Note: every value here is a machine-learned estimate of the named method's result; none was calculated or measured. Some random noise has been added.

For Si2N2O(110) (sinoite structure) covered first with 8.9 atoms of O per square nanometre and then with Sc(0001) (remark: this method failed its lab check), the work of adhesion (energy per area to part the interface into relaxed surfaces, leaving the impurity where the energy is lower) expected from surrogate r2SCAN+rVV10 is 2.29 J/m2.
In the surrogate r2SCAN description of an overlayer of CuZn(110) on Zr-ended Zr2SnC(0001) (211 MAX structure) with 1.2e15 Mg atoms per square centimetre at the buried interface (remark: not checked against measurements), the work of separation (relaxed, with the impurity staying on whichever surface gives the lower energy) is about 2.0 J/m2.
Method: surrogate r2SCAN; property: relaxed work of separation (impurity left on the energetically preferred surface); structure: In(101) on YF3(111) (β-YF3 structure) with a sheet density of 8.4e14 S atoms per cm² trapped beneath the film (remark: not checked against measurements); value: 0.4 J/m².
If you need the relaxed work of adhesion for the W(110)/bixbyite-type Sc2O3(110) boundary decorated with an amount of F equivalent to 0.89 ML (remark: this method failed a lab check: a work of adhesion's change between two substrates), surrogate r2SCAN+rVV10 gives 1.35 J/m².
Entry for the Bi(0001)/Sc-ended aluminium diboride-type ScB2(0001) interface after the addition of an amount of H equivalent to 1.57 ML (remark: this method has passed no lab check, and failed one on pairs that react): surrogate r2SCAN+rVV10 interfacial work of separation (both surfaces relaxed, impurity retained by the one that binds it more strongly) = 0.5 J/m².
Result for a film of Au(001) on α-cristobalite-type SiO2(101) with 0.71 ML of H at the interface (remark: this method failed a lab check: a work of adhesion's change between two substrates), surrogate r2SCAN+rVV10 level, film-substrate work of separation (including relaxation, with the impurity remaining on the surface where it is more stable): about 0.6 J/m².
Surrogate r2SCAN+rVV10 puts the work of separation (relaxed separated slabs minus the joined interface, per unit area, with the impurity on its preferred side) for the NiAl(110)/molybdenum disilicide-type MoSi2(001) boundary decorated with 14.7 atoms/nm² of Si (remark: this method has passed no lab check, and failed one on pairs that react) at 2.2 J/m2.
The short answer is that the surrogate r2SCAN+rVV10 relaxed work of separation for AlN(10-10) (wurtzite structure) coated with Ni(111), with 8.9e14 atoms/cm² of H at the boundary (remark: this method failed its lab check) is 1.74 J/m².
The surrogate r2SCAN functional places the interfacial work of separation for ZrO2-ended cubic perovskite-type BaZrO3(001) coated with Ir(001), with C at an areal density of 4.3 nm^-2 at the boundary (remark: not checked against measurements) at 1.27 J/m².
This section concerns Cu(111) deposited over F at a dose of 4.9e14 cm^-2 on B-ended aluminium diboride-type ZrB2(0001) (remark: this method has passed no lab check, and failed one on pairs that react), whose relaxed separation work (lower of the values for leaving the impurity on the film or on the substrate) in surrogate r2SCAN+rVV10 is 2.01 J/m².
